{"formula": "trigonal Pd8Nb14Ta2Sc7Y", "sg": "P3m1", "xc": "ML-r2SCAN", "plasma energy ħω_p [eV]": 2.68}
{"formula": "orthorhombic OsLi2Cl4(011)", "sg": "Pbam", "case": "from the bulk band edges", "xc": "ML-HSE06", "ionization potential (IP) [eV]": 5.79}